Surrogate-model predictions

beta-Si3N4, N on Si's site next to interstitial Cr | ML-HSE06 | binding energy, neutral complex from neutral partners: 5.14 eV
m-HfO2, interstitial C next to interstitial Mn | ML-HSE06 | binding energy (positive if they attract) (C_i(+4) + Mn_i(+3) → C_i–Mn_i(+7)): -1.92 eV
4H-SiC, nearest-neighbor pair of a Fe_i interstitial and a N_C substitution | estimated HSE06 (remark: shallow levels aren't counted) | +1/0 level, VBM-referenced: 3.02 eV
corundum (Al2O3), nearest-neighbor pair of iron substituting for aluminum and silver substituting for aluminum | ML-predicted HSE06 (remark: shallow levels aren't counted) | +2/+1 transition level relative to the CBM (downward): 7.75 eV